Crystal	Symmetry	System	Functional	Ionization potential [eV]
CuAl3P2Se2	P-4m2	(114) surface, from the bulk band edges	ML-r2SCAN	5.21